Machine-learning estimates, not calculations

Q: What does ML-estimated r²SCAN+rVV10 give for AuBr (001) covered by CdSnP₂ (110)?
A: The work of separation is 0.24 J/m².

Q: What does ML-estimated r²SCAN+rVV10 give for cubic CdSe (110) covered by ZnIn₂Te₄ (100)?
A: The work of separation is 0.24 J/m².

Q: What does ML-estimated r²SCAN+rVV10 give for fcc Co (111) covered by W₅Si₃ (100)?
A: The work of separation is 2.99 J/m².

Task: estimate the ML-estimated r²SCAN+rVV10 result for trigonal Pr₂O₃ (0001) covered by TiGa₃ (101) (remark: this method failed a lab check: work of separation).
Answer: work of separation 1.39 J/m²

Q: What does ML-estimated r²SCAN+rVV10 give for cubic PbTiO₃ (100) covered by LiCoO₂ (101̄4)?
A: The work of separation is 2.4 J/m².

Q: What does ML-estimated r²SCAN+rVV10 give for Au (001) bonded to Li₃PO₄ (110) (remark: this method failed a lab check: a work of adhesion's change between two substrates)?
A: The work of separation is 0.51 J/m².

Q: What does ML-estimated r²SCAN+rVV10 give for TlAlF₄ (001) covered by triclinic HfZrO₄ (001) [baddeleyite (001)]?
A: The work of separation is 0.45 J/m².

Task: estimate the ML-estimated r²SCAN+rVV10 result for ScPt₃ (110) covered by FeB (001).
Answer: work of separation 3.89 J/m²

Q: What does ML-estimated r²SCAN+rVV10 give for LiBr (110) covered by YGe₃ (001) (remark: this method failed a lab check: work of separation)?
A: The work of separation is 0.5 J/m².

Task: estimate the ML-estimated r²SCAN+rVV10 result for I4/mmm NbPd3(112) on Pmc21 AlInN2(010) [wurtzite (10-10)] (remark: this method failed a lab check: work of separation).
Answer: work of separation 3.41 J/m²

Task: estimate the ML-estimated r²SCAN+rVV10 result for TbMg (100) covered by Y₂C (101̄4).
Answer: work of separation 2.07 J/m²

Task: estimate the ML-estimated r²SCAN+rVV10 result for Rb₂TeCl₆ (111) covered by BiPO₄ (0001).
Answer: work of separation 0.36 J/m²

Q: What does ML-estimated r²SCAN+rVV10 give for BaAgP (0001) covered by Ru (0001) (remark: this method failed a lab check: work of separation)?
A: The work of separation is 1.05 J/m².

Task: estimate the ML-estimated r²SCAN+rVV10 result for HfSiO₄ (110) covered by MgH₂ (100).
Answer: work of separation 2.01 J/m²

Q: What does ML-estimated r²SCAN+rVV10 give for TlCl (110) covered by Ti₃AlC₂ (0001) (remark: this method failed a lab check: work of separation)?
A: The work of separation is 1.84 J/m².

Q: What does ML-estimated r²SCAN+rVV10 give for Fm-3m HgF2(100) on P4/nmm SrHCl(001)?
A: The work of separation is 1.11 J/m².